- CaNb2O6(100) slab (No. 62), from the bulk band edges: ML-DFT (r2SCAN) valence band maximum below the vacuum level 7.70 eV
- GeIrSe(100) slab (No. 12), from the bulk band edges: ML-hybrid DFT (HSE06) valence band maximum below the vacuum level 5.49 eV
- BaZnGeSe4(110) slab (No. 40), from the bulk band edges: ML-DFT (r2SCAN) valence band maximum below the vacuum level 6.12 eV
- BaLaFeO4(110) slab (No. 107), from the bulk band edges: ML-hybrid DFT (HSE06) valence band maximum below the vacuum level 5.76 eV
- Cs3HgH5(101) slab (No. 140), from the bulk band edges: ML-DFT (r2SCAN) valence band maximum below the vacuum level 3.94 eV
- Hf3N4(01-15) slab (No. 166), from the bulk band edges: ML-hybrid DFT (HSE06) valence band maximum below the vacuum level 4.79 eV
- CaSm2PdO5 (P4/mbm), (101) surface, from the bulk band edges: ML-DFT (r2SCAN) (remark: 4f levels left out) valence band maximum below the vacuum level 4.78 eV
- Mn3Ni2O7(0001) slab (No. 143), from the bulk band edges: ML-r²SCAN+U valence band maximum below the vacuum level 4.57 eV